Estimated by a model fitted to DFT

ML-estimated HSE06 hybrid DFT gives an arsenic-on-oxygen substitution adjacent to interstitial nickel in beta-gallium(III) oxide a binding energy (positive if they attract) (As_O(+5) + Ni_i(+2) → As_O–Ni_i(+7)) of -2.36 eV.
ML-predicted HSE06 hybrid DFT gives a missing arsenic atom adjacent to interstitial nitrogen in B3 aluminum arsenide a binding energy (positive if they attract) (v_As(-1) + N_i(-1) → v_As–N_i(-2)) of 1.2 eV.
ML-HSE06 hybrid DFT gives Nb on Al's site next to interstitial vanadium (V, which isn't a vacancy) in wurtzite AlN (space group P63mc) a binding energy (positive if they attract) (Nb_Al(+1) + vanadium_i(+1) → Nb_Al–vanadium_i(+2)) of 0.43 eV.
ML-HSE06 hybrid DFT predicts that Ta on Sr's site next to Zr on Sr's site in tetragonal SrTiO3 (space group I4/mcm) has a binding energy (positive if they attract) (Fermi level at the host's own trapped hole's level) of 0.03 eV.
ML-estimated HSE06 hybrid DFT gives a titanium-on-hafnium substitution adjacent to interstitial potassium in m-hafnia a binding energy (positive if they attract) (between neutral defects) of 2.59 eV.
surrogate HSE06 hybrid DFT predicts that Ag on Zr's site next to Sr on Zr's site in monoclinic ZrO2 (space group P21/c) has a binding energy (positive if they attract) (Ag_Zr(-1) + Sr_Zr(-1) → Ag_Zr–Sr_Zr(-2)) of 1.14 eV.
estimated HSE06 hybrid DFT predicts that an arsenic-on-silicon substitution adjacent to a chromium-on-carbon substitution in 4H-silicon carbide has a binding energy (positive if they attract) (between neutral defects) of 1.55 eV.
ML-estimated HSE06 hybrid DFT gives a boron-on-gallium substitution adjacent to interstitial cobalt in zinc blende gallium arsenide (space group F4̄3m, cubic) a binding energy (positive if they attract) (between neutral defects) of 0.07 eV.
estimated HSE06 hybrid DFT gives a vacancy of O next to interstitial K in cubic Y2O3 (space group Ia-3) a binding energy (positive if they attract) (Fermi level at mid-gap) of -0.33 eV.
ML-HSE06 hybrid DFT predicts that a single vacancy adjacent to interstitial potassium in diamond-cubic germanium has a binding energy (positive if they attract) (v_Ge(-2) + K_i(+1) → v_Ge–K_i(-1)) of 1.17 eV.
ML-HSE06 hybrid DFT gives a boron-on-magnesium substitution adjacent to a cadmium-on-magnesium substitution in rock salt magnesium oxide a binding energy (positive if they attract) (Fermi level at mid-gap) of 0.47 eV.
surrogate HSE06 hybrid DFT gives a carbon-on-silicon substitution adjacent to a tin-on-silicon substitution in β-silicon nitride (space group P6₃/m, hexagonal) a binding energy (positive if they attract) (C_Si(-2) + Sn_Si(0) → C_Si–Sn_Si(-2)) of 1.06 eV.
ML-predicted HSE06 hybrid DFT predicts that a magnesium-on-silicon substitution adjacent to a missing silicon atom in α-quartz silica has a binding energy (positive if they attract) (Mg_Si(-2) + v_Si(0) → Mg_Si–v_Si(-2)) of 2.12 eV.
ML-predicted HSE06 hybrid DFT gives an indium-on-lanthanum substitution adjacent to a scandium-on-lanthanum substitution in rhombohedral perovskite LAO a binding energy (positive if they attract) (In_La(0) + Sc_La(+1) → In_La–Sc_La(+1)) of 0.12 eV.
estimated HSE06 hybrid DFT gives interstitial Cu next to interstitial N in zinc-blende SiGe (space group F-43m) (an ordered alloy) a binding energy (positive if they attract) (Fermi level at the conduction band's bottom) of 0.88 eV.
surrogate HSE06 hybrid DFT predicts that Y on Ti's site next to interstitial Co in anatase TiO2 (space group I41/amd) has a binding energy (positive if they attract) (Y_Ti(-1) + Co_i(+3) → Y_Ti–Co_i(+2)) of 0.35 eV.